Estimates, from a fitted model

ML-estimated fundamental gap [eV]:
Br1 Ge2 Se8 Y3 | 1.7
lithium vanadium lead oxide (Li3V5Pb2O16) | 2.5
Ce2Pb2Se3S2 | 0.9
Cl1 Cu1 La1 O7 V2 | 2.0
IrScCuS3 | 0.9
indium praseodymium manganese oxide (In0.7Pr0.3MnO3) | 1.6
Sn0.99Ge0.02Ga0.019In0.001Te | 0.26
Mg2 N3 Sb1 | 2.8
TeCl1.7O1.3 | 3.5
Li2 N5 Na3 Sb2 | 2.2
RbHgS2Cu | 1.8
potassium sodium chromium oxide (K0.5Na0.5CrO2) | 2.9
Bi2S0.34Se2.66 | 0.40
Gd1.6Sc2.4Se6 | 1.2
AgH9C4O7 [P-1] | 3.9
La2VFe0.06Co0.94O6 | 0.34
potassium aluminum selenide (KAlSe2) | 3.5
barium strontium oxide (Ba0.33Sr0.67O) | 4.9
PbSe0.55S0.45 | 0.28
Li0.5GePb1.75S3.4Se0.6 | 1.8
PAs0.477Bi1.113Se0.39 | 0.43
lithium calcium bismuth oxide (LiCaBiO3) | 3.0
Cs2Sn(SbSe3)2 | 1.4
sodium dysprosium platinum oxide (NaDyPt6O8) | 0.8